These calculated values have been blurred a little, so none is exact.

If you need the E(solute at interface) − E(solute in bulk In0.5Ga0.5P) for Ga- or In-site Ge at the In0.5Ga0.5P-on-GaAs(001) interface (0.78×10¹⁴ atoms/cm²), approximate r²SCAN gives about -0.09 eV.
In this work, the E_seg relative to the bulk for B for Si in plane 5 (site 1, with 4 Si as neighbours) at a contact of amorphous Ti0.50Si0.50 on Si, sample 3 at the approximate HSE06+SOC level is about -0.9 eV.
Q: What is the approximate HSE06+SOC band offset VBM(Al0.75Ga0.25Sb) − VBM(In0.0625Ga0.9375Sb) for the interface of AlxGa1−xSb (x = 0.75) with InxGa1−xSb (x = 0.0625) on a (001) InAs substrate? A: about -0.61 eV.
For interstitial Ge diffusion in monoclinic ZrO2 (P2_1/c, 4+ charge state), we find the approximate HSE06 migration barrier in the (1 0 0) plane to be about 2.8 eV.
Based on approximate HSE06, the barrier to long-range migration in three dimensions for interstitial C diffusion in corundum Al2O3 (R-3c, 2- charge state) is estimated at about 1.88 eV.
Note that the approximate r²SCAN grain boundary segregation free energy for aluminum in hexagonal close-packed cobalt at 800 K is about 0.06 eV.
The band offset CBM(PdS2) − CBM(MoTe2) for 1L-PdS2/1L-MoTe2, according to approximate r²SCAN+rVV10 with HSE06 band edges, is 0.2 eV.
The approximate PBE0 functional places the (+6/+5) thermodynamic transition level above the valence band edge for N on O's site next to a vacancy of O in monoclinic HfO2 (P21/c) (remark: N_O–v_O(+6) may not be converged; the host may rearrange around N_O–v_O(+5)) at 1.83 eV.
For the Ba–S complex (Ba_Hf–S_O) in baddeleyite-type HfO2 (remark: Ba_Hf–S_O(+4) may not be converged; the host may rearrange around Ba_Hf(0)), the binding energy E_b for Ba_Hf× + S_O•••• → (Ba_Hf-S_O)•••• (positive = bound) expected from approximate PBE0 is about 4.18 eV.
System: substitutional N on the As site at the Al0.25Ga0.75As/GaAs(001) interface (1.56×10¹⁴ atoms/cm²); functional: approximate r²SCAN; E(solute at interface) − E(solute in bulk Al0.25Ga0.75As): about 0.0 eV.
The short answer is that the approximate r²SCAN+rVV10 with HSE06 band edges barrier height Φ_Bp for the 1L h-BN/Ru(0001) interface is 2.17 eV.
Estimated E(solute at interface) − E(solute in bulk Si0.75Ge0.25) for substitutional C on Ge or Si sites at the Si/Si0.75Ge0.25(001) heterointerface (1.66×10¹⁴ atoms/cm²) (remark: the alloy is an ordered stand-in) (approximate r²SCAN): -0.07 eV.
Approximate PBE0 metastable (-2/-3) thermodynamic transition level above the valence band edge for a Ge-site vacancy in α-quartz GeO2 (remark: v_Ge can rearrange into a lower defect): 5.00 eV.
